# Predictions of a model fitted to DFT for materials that may not exist (not calculations)

1. C9H7Sb5 (P-1): ML-r2SCAN+rVV10 bulk modulus 18.3 GPa
2. ordered Zr₀.₇₅Ti₀.₂₅S₂ (R-3m, rhombohedral): ML-r2SCAN+rVV10 bulk modulus 36.6 GPa
3. NiRu2Bi6 (Pnnm): ML-r2SCAN meta-GGA bulk modulus 89 GPa
4. BeSi₂Ti (Pbam, orthorhombic): ML-r2SCAN meta-GGA bulk modulus 137 GPa